Predictions of a model fitted to DFT

Within ML-r2SCAN+rVV10 with HSE06 band edges, rhombohedral ScBO3(10-14) on a cubic Rb2PtCl6(100) substrate is found to have a barrier height for holes going from the film to the substrate of -0.79 eV.
Co2TaAl (P4/mmm) was studied in ML-r2SCAN, from the Fermi surface, where its directionally averaged Drude plasma energy equals 4.11 eV.
B6 Co1 Nb1 Sc5 (P4/mmm) was studied in ML-DFT-r2SCAN, where its unscreened plasma frequency equals 2.58 eV.
Cu10 Mg5 Pr1 Sr2(20-21) surface (P-6) was studied in ML-DFT-r2SCAN, where its E_surf equals 0.92 J/m^2.
Within ML-r2SCAN+rVV10, amorphous P59N41 at 2.188 g/cm³ (remark: a learned potential made the glass) is found to have an E_form of -0.31 eV atom⁻¹.
Within ML-r2SCAN+rVV10, P-4m2 Si3Ge(210) [diamond structure (310)] on I4/mmm NbPd3(001) (remark: this method failed a lab check) is found to have an interface separation energy of 3.71 J/m^2.
Within ML-DFT-r2SCAN, Au6 Pd7 Zn7 (C2/m) is found to have a room-temperature resistivity of 7.3 μΩ-cm.
Ba3 Fe2 O14 Pb4(-111) surface (P-1) (from the bulk band edges) was studied in ML-r2SCAN+U, where its valence band maximum below the vacuum level equals 5.76 eV.
the junction between Al0.6875Ga0.3125P0.625Sb0.375 and GaN (substrate: In0.4375Al0.5625P(001)) was studied in ML-HSE06+SOC (remark: this method failed a lab check), where its barrier height for electrons going from the first layer to the second layer equals -0.14 eV.
Within ML-DFT-r2SCAN, amorphous SiO2/HfO2 with a mixed-oxide dipole layer (50% Ba, 50% Tm) (remark: a learned potential made the glass; this method failed a lab check; the HfO2 is largely crystalline) is found to have a V_t shift of -0.888 V.
Br2 C10 Cd1 Cl2 F8 N2 (P21/c) was studied in ML-r2SCAN+rVV10, where its formation energy equals -0.67 eV atom⁻¹.
Cu4 S4 Tl5 (I4/m) was studied in ML-DFT-r2SCAN, where its modulus of elasticity in shear equals 11.8 GPa.